Note: every value here is a machine-learned estimate of the named method's result; none was calculated or measured. Some random noise has been added.

The table lists the ML-predicted r2SCAN interfacial work of separation (both surfaces relaxed, impurity retained by the one that binds it more strongly) for the Pt(111)/rutile-type GeO2(110) junction incorporating Al at 0.75 monolayer coverage (remark: not checked against measurements) as 1.0 J/m².
The relaxed interfacial work of separation that ML-predicted r2SCAN assigns to AgMg(110) in contact with aluminium diboride-type ScB2(10-11) across an interface containing O at a coverage of 0.17 ML (remark: not checked against measurements) is 1.5 J/m².
The ML-predicted r2SCAN interfacial work of separation for an interface holding 9.3 atoms/nm² of S between In(101) and Al-ended V2AlC(0001) (211 MAX structure) (remark: not checked against measurements) is 0.4 J/m2.
Turning to a film of Pt3Sn(111) on S-ended Ti2SC(0001) (211 MAX structure) with O at 9.6 atoms per nm² at the interface (remark: not checked against measurements), the ML-predicted r2SCAN film-substrate work of separation (including relaxation, with the impurity remaining on the surface where it is more stable) amounts to 0.19 J/m2.
In the case of the Cu(111)/B-ended aluminium diboride-type NbB2(0001) stack with 5.3e14 S atoms per square centimetre between the layers (remark: not checked against measurements), the relaxed work of separation (impurity left on the energetically preferred surface) from ML-predicted r2SCAN is 0.4 J/m².
The ML-predicted r2SCAN+rVV10 number for the film-substrate work of separation (including relaxation, with the impurity remaining on the surface where it is more stable) of Y(0001) deposited over 3.1e14 B atoms per square centimetre on MoN(10-10) (δ-MoN structure) (remark: this method has passed no lab check, and failed one on pairs that react) is about 2.9 J/m2.
When the Ga(010)/WSi2(101) (molybdenum disilicide structure) junction incorporating C at a coverage of 0.62 ML (remark: this method has passed no lab check, and failed one on pairs that react) is treated with ML-predicted r2SCAN+rVV10, the work of separation (relaxed, with the impurity staying on whichever surface gives the lower energy) is 2.1 J/m2.
With exchange and correlation described by ML-predicted r2SCAN+rVV10, the relaxed film-substrate work of separation for the RuAl(110)/orthorhombic perovskite-type LaScO3(001) interface with Si at a dose of 1.4e15 cm^-2 (remark: this method failed a lab check: a work of adhesion's change between two substrates) is 2.1 J/m².
